Bi4O5F2 [P21] was studied in ML-r²SCAN shifted to the HSE06 gap, where its zero-frequency electronic birefringence Δn(0) equals 0.047.
rubidium magnesium arsenide (Rb2Mg5As4) [Cmcm] was studied in ML-r²SCAN shifted to the HSE06 gap, where its zero-frequency electronic birefringence Δn(0) equals 0.041.
iron bismuth gold oxide (FeBi2AuO6) [P2/m] was studied in ML-r²SCAN shifted to the HSE06 gap, where its zero-frequency electronic birefringence Δn(0) equals 0.263.
bismuth uranium sulfide (BiUS4) [P2/m] was studied in ML-r²SCAN+rVV10 shifted to the HSE06 gap, where its zero-frequency electronic birefringence Δn(0) equals 0.39.